Surrogate-model predictions

Formula, Symmetry, Case, Theory, Remark, Result
bixbyite indium sesquioxide, -, complex of a Zn-on-In substitution and an Y-on-In substitution, ML-hybrid DFT (HSE06), -, "binding energy Eb (Y(In)⁰ + Zn(In)⁰ -> (Y(In)-Zn(In))⁰, energy cost of separating the pair) 0.16 eV"
hexagonal gallium mononitride, -, complex of Cr at an interstitial site and an O-on-N substitution, estimated hybrid DFT (HSE06), shallow levels aren't counted, (1+/0) level relative to the valence band maximum 3.17 eV
2H-WSe2, P63/mmc, Ga on Se's site next to interstitial N, ML-estimated hybrid DFT (HSE06), shallow levels aren't counted, (1+/0) level relative to the valence band maximum 0.33 eV
4H-carborundum, -, complex of H at an interstitial site and a Sb-on-C substitution, surrogate hybrid DFT (HSE06), -, "binding energy Eb (Sb(C)¹⁺ + Hᵢ¹⁻ -> (Sb(C)-Hᵢ)⁰, energy cost of separating the pair) 0.88 eV"
w-aluminium nitride, -, complex of Ni at an interstitial site and a Si-on-Al substitution, ML-hybrid DFT (HSE06), -, "binding energy Eb (Si(Al)¹⁻ + Niᵢ⁰ -> (Si(Al)-Niᵢ)¹⁻, energy cost of separating the pair) 1.32 eV"
ZrO2, P21/c, "Na migration by the interstitial mechanism, monoclinic, charge +1", ML-predicted DFT (r2SCAN), -, migration barrier 2.34 eV
cubic dicopper oxide, Pn3̄m, "Sn diffusing interstitially, cuprite, +4 charge state", estimated hybrid DFT (HSE06), -, migration barrier 1.04 eV
cubic zinc telluride, -, complex of a Ti-on-Zn substitution and a N-on-Te substitution, estimated hybrid DFT (HSE06), -, "binding energy Eb (N(Te)¹⁻ + Ti(Zn)¹⁺ -> (N(Te)-Ti(Zn))⁰, energy cost of separating the pair) 0.7 eV"
h-boron nitride, P6₃/mmc, complex of H at an interstitial site and a Ge-on-B substitution, ML-hybrid DFT (HSE06), -, "binding energy Eb (Ge(B)¹⁻ + Hᵢ¹⁻ -> (Ge(B)-Hᵢ)²⁻, energy cost of separating the pair) -0.45 eV"
elemental silicon-I, -, complex of Cl at an interstitial site and a substitutional Pt dopant, surrogate hybrid DFT (HSE06), -, "binding energy Eb (Pt(Si)¹⁻ + Clᵢ⁰ -> (Pt(Si)-Clᵢ)¹⁻, energy cost of separating the pair) 1.37 eV"
monoclinic ordered Hf₀.₅Zr₀.₅O₂, Pc, "complex of H at an interstitial site and Zr on the Hf site, alloy in an ordered configuration", surrogate hybrid DFT (HSE06), shallow levels aren't counted, (1+/1-) level relative to the valence band maximum 3.89 eV
tetragonal tin(II) oxide, P4/nmm, "Ta diffusing interstitially, tetragonal, +1 charge state", ML-DFT (r2SCAN), -, migration barrier 1.26 eV